Estimates, from a fitted model

For each compound: ML-estimated highest zone-centre phonon frequency [cm⁻¹]; ML-estimated total thermal conductivity [W/(m K)]; ML-estimated Debye temperature [K]
LuGe₂ | 226, 18.2, 284
Sn₂RbAs₂ | 221, 3.98, 191
HgV₂La₂O₉ | 890, 1.71, 323
MgSr₂TeO₆ | 789, 3.50, 507
CrK₂H₁₂S₂O₁₄ | 2996, 1.31, 358
rhombohedral LaGa₃B₄O₁₂ (R32, no. 155) | 1335, 4.20, 544
TiP₂ (titanium diphosphide) | 445, 12.7, 641
Y₀.₉₈Eu₀.₀₂VO₄ | 891, 9.4, 468
hexagonal C₆Se (P6/mmm, no. 191) | 1940, 31.9, 394
Cd₂Li₂Sr₂S₅ | 389, 1.50, 284
Mg₂As₀.₁₉P₁.₈₁O₇ | 1224, 3.94, 676
K₃I₅Br₂ | 176, 0.53, 110
RuNaNO | 801, 11.6, 399
TiHg₂O₄ | 803, 1.70, 213
Ba2Ni3P3 | 334, 14.8, 306
CrCoAlO₄ | 740, 6.7, 672
MgGe | 265, 14.8, 347
SbBiSe₂O | 427, 0.98, 184
TePd3S6 | 424, 4.07, 237
SnBe₂S₄ | 571, 3.66, 367
AuCuTl₂ | 169, 34.8, 136
Sr7NiGe2N8 | 822, 2.06, 344
Cu₂SiO₄ | 955, 5.4, 479
MoHfN₂ | 621, 18.5, 557
Nb₂MgCa₃O₉ | 819, 2.33, 559
NbTlSe5O13 | 938, 1.17, 255
CuZrAs₂ | 238, 10.1, 310
NaSiTeN | 1099, 3.18, 253
Sr11C2N10 | 1712, 2.13, 272
cubic VC₀.₉₃N₀.₀₇ (Fm-3m, no. 225) | 730, 28.5, 900
Sm₄Ge₂S₃O₇ | 683, 2.12, 368
POs | 487, 19.0, 376